A fitted model's guesses (not first-principles results)

the AlNO$_4$(210) surface (space group No. 60) (from the bulk band edges) was studied in ML-hybrid DFT (HSE06), where its ionisation energy equals 9.3 eV.
the Pr$_3$TaO$_7$(001) surface (space group No. 63) (from the bulk band edges) was studied in ML-DFT (r2SCAN) (remark: 4f levels left out), where its ionisation energy equals 5.5 eV.
the Ca$_3$Sn$_2$O$_7$(010) surface (space group No. 36) (from the bulk band edges) was studied in ML-DFT (r2SCAN), where its ionisation energy equals 6.4 eV.
the zircon-type LaPO$_4$(100) surface (from the bulk band edges) was studied in ML-DFT (r2SCAN), where its ionisation energy equals 7.6 eV.